{"formula": "Nb₃Ge/6H-SiC(0001̄) Schottky junction", "xc": "ML-r2SCAN with HSE06 band edges", "remark": "this method failed a lab check", "barrier height ΦBn [eV]": 1.23}
{"formula": "Ni₃Sn₄/Ge(111) Schottky junction", "xc": "ML-r2SCAN with HSE06 band edges", "remark": "this method failed a lab check", "barrier height ΦBn [eV]": 0.67}
{"formula": "CrB/diamond(001) Schottky junction", "xc": "ML-r2SCAN with HSE06 band edges", "remark": "this method failed a lab check", "barrier height ΦBn [eV]": 4.27}
{"formula": "V₃Rh/AlGaSb₂(001) Schottky junction", "xc": "ML-r2SCAN with HSE06 band edges", "remark": "this method failed a lab check", "barrier height ΦBn [eV]": 0.60}
{"formula": "LaGa2 on InGaAs2(001)", "xc": "ML-r2SCAN with HSE06 band edges", "remark": "this method failed a lab check", "barrier height ΦBn [eV]": -0.35}
{"formula": "ZrGe/ZnO(0001) Schottky junction", "xc": "ML-r2SCAN with HSE06 band edges", "remark": "this method failed a lab check", "barrier height ΦBn [eV]": -0.77}
{"formula": "HfNi₂Ga/N-terminated diamond(001) Schottky junction", "xc": "ML-r2SCAN with HSE06 band edges", "remark": "this method failed a lab check", "barrier height ΦBn [eV]": 3.52}
{"formula": "TaSn₂/β-Ga₂O₃(001) Schottky junction", "xc": "ML-r2SCAN with HSE06 band edges", "remark": "this method failed a lab check", "barrier height ΦBn [eV]": 0.39}
{"formula": "Ta₅Si₃/InGaAs₂(001) Schottky junction", "xc": "ML-r2SCAN with HSE06 band edges", "remark": "this method failed a lab check", "barrier height ΦBn [eV]": -0.03}
{"formula": "Ni/Si(110) Schottky junction", "xc": "ML-r2SCAN with HSE06 band edges", "remark": "this method failed a lab check", "barrier height ΦBn [eV]": 0.54}
{"formula": "Zr/AlGaN₂(0001̄) Schottky junction", "xc": "ML-r2SCAN with HSE06 band edges", "remark": "this method failed a lab check", "barrier height ΦBn [eV]": 0.93}
{"formula": "NbTe₂/Cd₂SeTe(001) Schottky junction", "xc": "ML-r2SCAN with HSE06 band edges", "remark": "this method failed a lab check", "barrier height ΦBn [eV]": 0.39}